Estimates for ideal, clean interfaces

At the ML-estimated r2SCAN+rVV10 level, P63/mmc Er(0001) on P4/mbm YB4(100) shows an ideal work of separation (W$_{sep}$) of 3.08 J/m^2.

According to ML-estimated r2SCAN+rVV10, orthorhombic Cd$_{2}$GeAs$_{4}$(001)/rhombohedral BaNiF$_{6}$(10$\bar{1}$0) has an ideal work of separation (W$_{sep}$) of 0.87 J/m^2.

At the ML-estimated r2SCAN+rVV10 level, RuAl(110) on ZrSi(210) (FeB structure) (remark: this method has passed no lab check, and failed one on pairs that react) shows a separation work of 3.67 J/m^2.

According to ML-estimated r2SCAN+rVV10, hexagonal Ru(0001)/tetragonal K$_{2}$PdCl$_{4}$(001) (remark: this method failed a lab check: work of separation) has an ideal work of separation (W$_{sep}$) of 0.32 J/m^2.

At the ML-estimated r2SCAN+rVV10 level, hexagonal Ru(0001)/rhombohedral ZnCO$_{3}$(10$\bar{1}$4) (remark: this method failed a lab check: work of separation) shows an ideal work of separation (W$_{sep}$) of 0.82 J/m^2.

At the ML-estimated r2SCAN+rVV10 level, cubic TaN(100)/orthorhombic NiSi(011) shows an ideal work of separation (W$_{sep}$) of 2.37 J/m^2.

At the ML-estimated r2SCAN+rVV10 level, cubic Co$_{2}$MnGe(110)/orthorhombic HfGeTe$_{4}$(010) (remark: this method failed a lab check: work of separation) shows an ideal work of separation (W$_{sep}$) of 1.17 J/m^2.

At the ML-estimated r2SCAN+rVV10 level, cubic Si(111)/cubic Ar(111) shows an ideal work of separation (W$_{sep}$) of 0.18 J/m^2.